A fitted model's guesses for real and hypothetical materials (not simulated directly):

- V<sub>2</sub>In<sub>2</sub>O<sub>7</sub> (space group Fd-3m): ML-r2SCAN+U vibrational free energy (600 K) -62 meV/atom